MgAl2Te3S (space group P-1); ML-r2SCAN meta-GGA; vibrational free energy (600 K) -159 meV/atom
BaSrMgS2O7 (space group P21); ML-r2SCAN meta-GGA; vibrational free energy (600 K) -58 meV/atom
BaSc2MgO5 (space group I4/mcm); ML-r2SCAN meta-GGA; vibrational free energy (600 K) -55 meV/atom
MgCu2F12 (space group P-1); ML-r2SCAN+U+rVV10; vibrational free energy (600 K) -66 meV/atom
Tb2Pd(SeO4)2(TeO3)2 (space group P-1); ML-r2SCAN meta-GGA; vibrational free energy (600 K) -59 meV/atom
Ti3Sn (space group P3); ML-r2SCAN meta-GGA; vibrational free energy (600 K) -139 meV/atom
Rb4(AsO4)(OH) (space group Pnma); ML-r2SCAN meta-GGA; vibrational free energy (600 K) -106 meV/atom
Li2HgGeTeSe3 (space group Cm); ML-r2SCAN+rVV10; vibrational free energy (600 K) -182 meV/atom
Ag3NbTe4 (space group P-43m); ML-r2SCAN+rVV10; vibrational free energy (600 K) -226 meV/atom
Sr4Mg2Ga6Te15 (space group I-4); ML-r2SCAN+rVV10; vibrational free energy (600 K) -222 meV/atom
Ba2TeSe4 (space group R3); ML-r2SCAN+rVV10; vibrational free energy (600 K) -241 meV/atom
niobium monoxide (space group P6222); ML-r2SCAN meta-GGA; vibrational free energy (600 K) -49 meV/atom
cadmium telluride (space group F-43m); ML-r2SCAN+rVV10; vibrational free energy (600 K) -249 meV/atom
phosphoryl trifluoride (space group P1); ML-r2SCAN+rVV10; vibrational free energy (600 K) -36 meV/atom
RbAg3Sc2Te5 (space group Cmcm); ML-r2SCAN meta-GGA; vibrational free energy (600 K) -242 meV/atom
NaPm4U2Tl3Cu4O18 (space group C2/m); ML-r2SCAN meta-GGA; vibrational free energy (600 K) -105 meV/atom
La10Sn3P30Pt12Rh8 (space group Cm); ML-r2SCAN meta-GGA; vibrational free energy (600 K) -133 meV/atom
ZnGeTeO6 (space group P312); ML-r2SCAN meta-GGA; vibrational free energy (600 K) -23 meV/atom
RhAsSe (space group Pna21); ML-r2SCAN+rVV10; vibrational free energy (600 K) -118 meV/atom
W2S (space group P1); ML-r2SCAN+rVV10; vibrational free energy (600 K) -124 meV/atom
NaZn7Se8 (space group Fm-3m); ML-r2SCAN+rVV10; vibrational free energy (600 K) -199 meV/atom
Li2HgSiSe3Te (space group Cm); ML-r2SCAN+rVV10; vibrational free energy (600 K) -170 meV/atom
Sn5Sb21Te4S6 (space group Fm-3m); ML-r2SCAN+rVV10; vibrational free energy (600 K) -229 meV/atom
CrPa2O7 (space group R-3m); ML-r2SCAN meta-GGA; vibrational free energy (600 K) -55 meV/atom
Ba2CuWO6 (space group P21/c); ML-r2SCAN meta-GGA; vibrational free energy (600 K) -87 meV/atom
Cr2TeSeS2 (space group P3m1); ML-r2SCAN+rVV10; vibrational free energy (600 K) -126 meV/atom
BaSbF5 (space group Pnnm); ML-r2SCAN meta-GGA; vibrational free energy (600 K) -135 meV/atom
BaMgSn2Se6 (space group P-31m); ML-r2SCAN+rVV10; vibrational free energy (600 K) -201 meV/atom
Al(BF4)2 (space group C2/c); ML-r2SCAN+U; vibrational free energy (600 K) -30 meV/atom
Ba2Y2O5 (space group Pnma); ML-r2SCAN meta-GGA; vibrational free energy (600 K) -108 meV/atom
ordered Ge0.5Sn0.5S (space group R-3m); ML-r2SCAN+rVV10; vibrational free energy (600 K) -190 meV/atom
TiMn2O4 (space group I41/amd); ML-r2SCAN+U; vibrational free energy (600 K) -55 meV/atom